Compound, Symmetry, Method, Remark, Result
Ca2MgSbAs, Cmc21, ML-r2SCAN and r2SCAN+rVV10, -, static permittivity 15.0
amorphous Hf0.97Al0.03O0.79N0.79, -, ML-r2SCAN+rVV10, a learned potential made the glass, formation energy -2.68 eV/atom